These calculated values have been blurred a little, so none is exact

We ran approximate HSE06 on an extra O atom between lattice sites with the La_Al substitutional defect as its nearest neighbour in α-Al2O3 and found that its charge-conserving binding energy for La_Al(0) + O_i(0) → La_Al–O_i(0) is 0.58 eV.

We ran approximate HSE06 on the Ga_Ge-S_Ge complex in diamond-cubic Ge (space group Fd-3m) and found that its defect-pair binding energy for Ga_Ge(-1) + S_Ge(+2) → Ga_Ge–S_Ge(+1) is 0.76 eV.

When the Nb_W-O_Se complex in 2H-WSe2 is calculated with approximate HSE06, the complex binding energy, Nb_W(-1) + O_Se(0) → Nb_W–O_Se(-1) is 0.26 eV.

When the N-on-O substitution paired with substitutional N on the O site at nearest-neighbour distance in tetragonal GeO2 is calculated with approximate HSE06, the charge-neutral pair binding energy is 0.16 eV.

When an As atom occupying a Si site next to N on the C site in 4H-SiC (space group P63mc) is calculated with approximate HSE06, the binding energy for all-neutral constituents is 1.55 eV.

When a nearest-neighbor pair of fluorine in place of one nitrogen atom and beryllium at a gallium site in hexagonal GaN is calculated with approximate HSE06, the binding energy in the neutral charge state is 3.35 eV.

We ran approximate HSE06 on the Al-on-Si substitution in the first coordination shell of one C atom in an interstitial position in silicon (remark: Al_Si–C_i(+1) can rearrange into a lower defect; Al_Si–C_i can rearrange into a lower defect) and found that its binding energy for E_F pinned at the valence band's top is 1.06 eV.

We ran approximate HSE06 on Al replacing a Ga atom next to a Ga vacancy in crystalline InGaZnO4, with Ga and Zn ordered in rows (remark: Al_Ga–v_Ga can rearrange into a lower defect; v_Ga can rearrange into a lower defect) and found that its binding energy (positive if they attract) (Al_Ga(0) + v_Ga(-3) → Al_Ga–v_Ga(-3)) is 0.24 eV.

When N on O's site next to Ti on Hf's site in monoclinic HfO2 is calculated with approximate HSE06 (remark: the host may rearrange around N_O–Ti_Hf(+5); the host may rearrange around N_O(+6); N_O(+6) may not be converged), the binding energy (Fermi level at the host's own trapped hole's level) is 0.79 eV.

When the nearest-neighbour configuration of substitutional Al on the Zr site and La substituting for Zr in HfZrO4 (space group Pc) (an ordered alloy) is calculated with approximate HSE06 (remark: the host may rearrange around Al_Zr–La_Zr(0)), the binding energy in the neutral charge state is 1.64 eV.

We ran approximate HSE06 on Ga replacing an Al atom paired with a missing N atom in wurtzite AlN and found that its binding energy (attraction positive) for Ga_Al(0) + v_N(-2) → Ga_Al–v_N(-2) is 1.54 eV.

We ran approximate HSE06 on Si occupying one As site directly beside Be substituting for Ga in zinc-blende GaAs (space group F-43m) and found that its binding energy when E_F lies at the valence band's top is -0.23 eV.

We ran approximate HSE06 on substitutional Ge on the Si sublattice next to a H atom at an interstitial site in β-Si3N4 and found that its neutral-state association energy is 0.6 eV.

When a nearest-neighbor pair of a fluorine atom at an interstitial site and substitutional lanthanum on the zirconium sublattice in monoclinic ZrO2 is calculated with approximate HSE06 (remark: La_Zr–F_i(+1) can rearrange into a lower defect; the host may rearrange around La_Zr–F_i(+1); a lower state of La_Zr–F_i(+1) may be missing; the host may rearrange around La_Zr(+2); F_i(+1) can rearrange into a lower defect; F_i can rearrange into a lower defect), the binding energy with the Fermi level at the host's own trapped hole's level is 2.16 eV.

When the 1NN complex of Ga substituting for Sn with one H atom in an interstitial position in rutile SnO2 (space group P42/mnm) is calculated with approximate HSE06, the binding energy of the complex formed via Ga_Sn(0) + H_i(+1) → Ga_Sn–H_i(+1) is 0.43 eV.

When B on Si's site next to Si on Hf's site in hafnon, HfSiO4 is calculated with approximate HSE06, the binding energy of the complex formed via B_Si(-1) + Si_Hf(-2) → B_Si–Si_Hf(-3) is -0.08 eV.